Approximate values from a learned model for real and hypothetical materials (not simulated directly).

We ran ML-r²SCAN on copper-aluminum-iron-phosphorus amorphous alloy (57 at.% Cu, 21 at.% Al, 18 at.% Fe and 4 at.% P) (remark: a learned potential made the glass) and found that its mass density (ρ) is 7.10 g cm⁻³. We ran ML-r2SCAN+rVV10 on amorphous Hf47Zr40Y13 oxide (remark: a learned potential made the glass) and found that its mass density (ρ) is 7.36 g cm⁻³. We ran ML-r2SCAN+rVV10 on a-Ga25.4Ta10.4O64.2 (remark: a learned potential made the glass) and found that its mass density (ρ) is 6.08 g cm⁻³. We ran ML-r²SCAN on tungsten-iridium-gold amorphous alloy (58 at.% W, 33 at.% Ir and 9 at.% Au) (remark: a learned potential made the glass) and found that its mass density (ρ) is 16.65 g cm⁻³. When amorphous germanium-arsenic-tellurium (45 at.% Ge, 26 at.% As and 29 at.% Te) is calculated with ML-r2SCAN+rVV10 (remark: a learned potential made the glass), the mass density (ρ) is 5.32 g cm⁻³. We ran ML-r2SCAN+rVV10 on amorphous Ge46Si14Se40 (remark: a learned potential made the glass) and found that its mass density (ρ) is 4.45 g cm⁻³. We ran ML-r2SCAN+rVV10 on amorphous Ge25Te50S11Se14 (remark: a learned potential made the glass) and found that its mass density (ρ) is 4.86 g cm⁻³. We ran ML-r²SCAN on Y9Si amorphous alloy (remark: a learned potential made the glass) and found that its mass density (ρ) is 4.53 g cm⁻³. We ran ML-r2SCAN+rVV10 on a-Al15.4Si13.3Zr7.2O64.1 (remark: a learned potential made the glass) and found that its mass density (ρ) is 3.27 g cm⁻³. When copper-hafnium-phosphorus amorphous alloy (57 at.% Cu, 20 at.% Hf and 23 at.% P) is calculated with ML-r²SCAN (remark: a learned potential made the glass), the mass density (ρ) is 9.38 g cm⁻³. We ran ML-r2SCAN+rVV10 on amorphous Zr69Se21W10 oxide (remark: a learned potential made the glass) and found that its mass density (ρ) is 5.34 g cm⁻³. We ran ML-r2SCAN+rVV10 on a-In18.4Si10.8Zn10.8O60 (remark: a learned potential made the glass) and found that its mass density (ρ) is 5.32 g cm⁻³. We ran ML-r2SCAN+rVV10 on a-Zr20.3Hf9.5La2.7Ti1.4O66.2 (remark: a learned potential made the glass) and found that its mass density (ρ) is 6.63 g cm⁻³. When a-Si18.7Al16.1Sr1.8O63.4 is calculated with ML-r2SCAN+rVV10 (remark: a learned potential made the glass), the mass density (ρ) is 2.64 g cm⁻³. When a-B30.1Al7.5Si2O60.4 is calculated with ML-r2SCAN+rVV10 (remark: a learned potential made the glass), the mass density (ρ) is 2.05 g cm⁻³. We ran ML-r2SCAN+rVV10 on a-Zr15Si10.7Hf7.7O66.7 (remark: a learned potential made the glass) and found that its mass density (ρ) is 5.31 g cm⁻³. We ran ML-r2SCAN+rVV10 on a-Hf21.3Si7Zr5O66.7 (remark: a learned potential made the glass) and found that its mass density (ρ) is 7.35 g cm⁻³. We ran ML-r2SCAN+rVV10 on amorphous Zr45Sb21Se34 (remark: a learned potential made the glass) and found that its mass density (ρ) is 6.05 g cm⁻³. When a-In20.9Zn12.3Ti7.8O59.1 is calculated with ML-r2SCAN+rVV10 (remark: a learned potential made the glass), the mass density (ρ) is 6.06 g cm⁻³. When amorphous Fe36Pd29Sr20Mg15 oxynitride with 35% N is calculated with ML-r2SCAN+rVV10 (remark: a learned potential made the glass), the mass density (ρ) is 5.06 g cm⁻³. We ran ML-r²SCAN on amorphous Mo51Cu24Zr25 (remark: a learned potential made the glass) and found that its mass density (ρ) is 8.63 g cm⁻³. When amorphous Zn55Ba45 oxide is calculated with ML-r2SCAN+rVV10 (remark: a learned potential made the glass), the mass density (ρ) is 5.59 g cm⁻³. We ran ML-r2SCAN+rVV10 on amorphous Ag60Si25Zn9Al6 oxide (remark: a learned potential made the glass) and found that its mass density (ρ) is 5.60 g cm⁻³. When amorphous Si78Ti22 oxide is calculated with ML-r2SCAN+rVV10 (remark: a learned potential made the glass), the mass density (ρ) is 2.42 g cm⁻³.